Predictions of a model fitted to DFT:

[ML-r2SCAN+rVV10] amorphous Co44Si29Zr27 oxide (remark: a learned potential made the glass): energy of formation ΔE_f = -2.8 eV/atom
[ML-r2SCAN+rVV10] melt-quenched amorphous Ti24.4W5.1Ge2.2O68.4 (remark: a learned potential made the glass): energy of formation ΔE_f = -3.0 eV/atom
[ML-r2SCAN+rVV10] melt-quenched amorphous Si18Hf15.3O66.7 (remark: a learned potential made the glass): energy of formation ΔE_f = -3.3 eV/atom
[ML-r2SCAN+rVV10] melt-quenched amorphous gallium-selenium-sulfur (42 at.% Ga, 12 at.% Se and 46 at.% S) (remark: a learned potential made the glass): energy of formation ΔE_f = -0.7 eV/atom